# ML estimates (not simulated directly)

Ca3PbS4 in R-3m, at 300 K; ML-r2SCAN; isotopically pure lattice thermal conductivity: 2.8 W/(m K)
Y3ScSi2C in Immm; ML-r2SCAN; shear modulus: 63 GPa
bilayer P2O3; ML-r²SCAN+rVV10 (remark: this method failed a lab check); work of separation: 0.21 J/m²
CsCe2Cl6 in C2, (100) surface, from the bulk band edges; ML-HSE06; ionization potential: 4.3 eV
zinc oxide (000-1) with a lead overlayer; ML-r²SCAN with HSE06 band edges (remark: this method failed a lab check); electron barrier: 0.5 eV
tin monoxide monolayer/tin(101) interface; ML-r²SCAN+rVV10; unrelaxed work of separation: 0.3 J/m²
BaPoTeO6 in C2, no. 5; ML-r²SCAN+U and HSE06; electronic permittivity: 3.7
Li29Ta7O30 (10-12) surface in P-3m1, no. 164; ML-r2SCAN; surface energy: 0.8 J/m²